Estimates for ideal, clean interfaces

estimated r2SCAN+rVV10 run on interface between Cu(111) and Ga-terminated 211 MAX-structured Ti2GaC(0001) (remark: this method has passed no lab check, and failed one on pairs that react) finished: ideal work of separation (W_sep) = 3.08 J/m²
estimated r2SCAN+rVV10 run on Fd-3m ZrW2(110) on Pnma GdGaO3(100) (remark: this method failed a lab check: work of separation) finished: separation work = 2.99 J/m²
estimated r2SCAN+rVV10 run on Pt2Si(112) on LaOCl(001) (remark: this method failed a lab check: work of separation) finished: separation work = 0.38 J/m²
estimated r2SCAN+rVV10 run on LaS(100) on FeNi3(111) finished: separation work = 2.19 J/m²